{"compound": "Pb (111) (Fm-3m) deposited on Cu2GeS3 (010) (Cc)", "method": "ML-r2SCAN+rVV10 with HSE06 band edges", "remark": "this method failed a lab check", "electron barrier [eV]": 0.55}
{"compound": "Y3H5KOS2", "space_group": "P21/c", "method": "ML-r2SCAN+rVV10", "shear modulus [GPa]": 37.6}
{"compound": "amorphous Sn0.64In0.15Hf0.14Zn0.07O1.855", "method": "ML-r2SCAN+rVV10", "remark": "a learned potential made the glass", "formation energy [eV/atom]": -2.03}
{"compound": "Th2O2TeS", "space_group": "P4/nmm", "system": "hydrogen interstitial", "method": "an ML model of the study of a defect (r2SCAN+rVV10, against HSE06's band edges)", "remark": "further charges may be stable", "defect's formation energy in mid-gap, under the growth that favours it [eV]": 1.58}
{"compound": "Nb4ZrO", "space_group": "C2/c", "method": "ML-r2SCAN+rVV10", "bulk modulus [GPa]": 183}
{"compound": "Si9Sn4Ge4", "space_group": "Pm", "system": "T/K = 300", "method": "ML-r2SCAN+rVV10", "isotopically pure lattice thermal conductivity [W/(m K)]": 20.6}
{"compound": "B7AsP6", "space_group": "C2", "method": "ML-HSEsol", "estimated band gap [eV]": 1.85}
{"compound": "amorphous Mg0.44Se0.56", "method": "ML-r2SCAN", "remark": "a learned potential made the glass", "static dielectric constant": 10.9}
{"compound": "PdSbAs", "space_group": "P213", "method": "ML-r2SCAN", "shear modulus [GPa]": 51}
{"compound": "Sc2AsS", "space_group": "R-3m", "method": "ML-PBEsol", "phonon-limited resistivity at 300 K [μΩ cm]": 16.5}
{"compound": "Li28Sb4Te7S", "space_group": "P-1", "method": "ML-TASK", "estimated band gap [eV]": 2.75}
{"compound": "SrZrO3 (100) (Pm-3m) on a ZrO2 (100) (Pca21) substrate", "method": "ML-r2SCAN+rVV10 with HSE06 band edges", "valence offset (film less substrate) [eV]": 0.70}
{"compound": "Ga3Ta4Ge", "space_group": "Pmm2", "method": "ML-r2SCAN", "shear modulus [GPa]": 96}
{"compound": "amorphous Sn0.67Ge0.22W0.11O2.11", "method": "ML-r2SCAN", "remark": "a learned potential made the glass", "static dielectric constant": 13.0}
{"compound": "PtHoSi", "space_group": "Pnma", "system": "neutral holmium-site vacancy, Ho-rich conditions", "method": "ML-r2SCAN", "defect formation energy [eV]": 4.03}
{"compound": "CeTlI2Br2", "space_group": "C2/m", "method": "ML-r2SCAN+rVV10", "energy of formation [eV/atom]": -1.57}